Na6VCdBO8 (P63mc) | ML-r²SCAN, quasi-harmonic to first order | mean linear thermal expansion at 300 K by r2SCAN: 17.5 10⁻⁶/K
BaPbGeO4 (P212121) | ML-r²SCAN, quasi-harmonic to first order | mean linear thermal expansion at 300 K by r2SCAN: 13.0 10⁻⁶/K
CaZn10Sn2Au3 (Pmm2) | ML-r²SCAN | mean linear thermal expansion at 300 K: 20.0 ppm/K
ScAl7InFe7Sb16 (R3) | ML-r²SCAN+rVV10 | mean linear thermal expansion at 300 K: 6.4 ppm/K
Pt2GeO6 (P-6) | ML-r²SCAN, quasi-harmonic to first order | mean linear thermal expansion at 300 K by r2SCAN: 5.9 10⁻⁶/K
TiRh5Al4 (P4/mmm) | ML-r²SCAN, quasi-harmonic to first order | mean linear thermal expansion at 300 K by r2SCAN: 8.6 10⁻⁶/K
FeB (Cmcm) | ML-r²SCAN | mean linear thermal expansion at 300 K: 7.4 ppm/K
Li2Sr2Ge3 (Cmcm) | ML-r²SCAN | mean linear thermal expansion at 300 K: 19.5 ppm/K